Estimated by a model fitted to DFT

At the ML-predicted r2SCAN level, Ni on the Ti site paired with a Ti vacancy in rock-salt TiC shows a migration energy of 4.61 eV.
According to ML-estimated r2SCAN, diffusing Ta interstitials, q = +5 in Al2O3 [C2/m] (θ-phase) has a hopping barrier for long-range diffusion of 2.27 eV.
According to estimated r2SCAN, the F_O-V_O pair in the +1 charge state in TiO2 (rutile) has a migration barrier of 1.8 eV.
At the estimated r2SCAN level, Hf on interstitial sites [+4] in bixbyite Sc2O3 shows an energy barrier for diffusion (excluding formation) of 2.34 eV.
According to ML-estimated r2SCAN, Ni_i, q = +2 in tetragonal SrTiO3 has a long-range migration barrier of 1.42 eV.
At the surrogate HSE06 level, vacancy-assisted Mo on Sn sites (with V_Sn) carrying total charge -2 in rutile SnO2 shows a kinetic barrier to long-range diffusion of 3.92 eV.
At the ML-predicted HSE06 level, Sb_i carrying total charge +5 in YF3 (orthorhombic) shows a hopping barrier for long-range diffusion of 2.46 eV.
According to ML-predicted r2SCAN, interstitially diffusing Mo, q = +3 in ZrO2 [P42/nmc] (tetragonal) has a rate-limiting migration barrier of 2.22 eV.